Machine-learning estimates, not calculations

Q: What does estimated DFT-HSE06 give for a Ti–Fe defect pair (Ti(Hf)–Fe(Hf)) in monoclinic HfO2 (P2_1/c)?
A: The pair binding energy (Fe(Hf)^0 + Ti(Hf)^0 → (Fe(Hf)–Ti(Hf))^0, energy released on pairing) is 0.11 eV.